Machine-learning estimates, not calculations

1. hexagonal Mo₂GaC(0001)/rhombohedral BiAlO₃(112̄0): surrogate r2SCAN+rVV10 (remark: this method failed a lab check: work of separation) work of separation per unit area 3.16 J/m2
2. Ti(0001) on CaTiO3(001) (orthorhombic perovskite structure): surrogate r2SCAN+rVV10 (remark: this method failed a lab check: a work of adhesion's change between two substrates) interface separation energy 2.83 J/m2
3. Pd(111)/rock salt-type TaC(110): surrogate r2SCAN+rVV10 (remark: this method has passed no lab check, and failed one on pairs that react) interface separation energy 4.47 J/m2
4. tetragonal CoPt(100)/monoclinic Ta₂Te₃(201̄): surrogate r2SCAN+rVV10 work of separation per unit area 1.43 J/m2
5. cubic ScRh₃(110)/hexagonal ScB₂(101̄1): surrogate r2SCAN+rVV10 work of separation per unit area 4.13 J/m2
6. P63/mmc Zn(0001) on Fd-3m C(111): surrogate r2SCAN+rVV10 (remark: this method failed a lab check: work of separation) work of separation per unit area 3.11 J/m2
7. Pb(111)/wolframite-type MgWO₄(010): surrogate r2SCAN+rVV10 (remark: this method failed a lab check: a work of adhesion's change between two substrates) interface separation energy 0.39 J/m2
8. P-3m1 Ti2O(0001) on R-3c Cr2O3(0001): surrogate r2SCAN+rVV10 (remark: this method failed a lab check: work of separation) work of separation per unit area 4.09 J/m2
9. Fd-3m Ge(110) on P63/mmc YSF(10-10): surrogate r2SCAN+rVV10 work of separation per unit area 0.71 J/m2
10. cubic HfMo₂(100)/tetragonal TaP(001): surrogate r2SCAN+rVV10 work of separation per unit area 5.23 J/m2
11. Al(111) on ZrO2(110) (polar orthorhombic hafnia structure): surrogate r2SCAN+rVV10 (remark: this method failed a lab check: a work of adhesion's change between two substrates) interface separation energy 1.44 J/m2
12. monoclinic Ni₃Sn₄(100)/tetragonal YSi₂(103): surrogate r2SCAN+rVV10 work of separation per unit area 2.38 J/m2
13. orthorhombic Ag₃Sn(001)/orthorhombic Sr₃Sn₂O₇(100): surrogate r2SCAN+rVV10 (remark: this method failed a lab check: work of separation) work of separation per unit area 0.68 J/m2
14. Ca(001) on Al2O3(100) (β-gallia structure): surrogate r2SCAN+rVV10 (remark: this method failed a lab check: a work of adhesion's change between two substrates) interface separation energy 0.44 J/m2
15. cubic FeRh(111)/monoclinic TaSe₃(101̄): surrogate r2SCAN+rVV10 work of separation per unit area 1.77 J/m2
16. cubic RuAl(100)/tetragonal Zr₃Te(110): surrogate r2SCAN+rVV10 work of separation per unit area 5.79 J/m2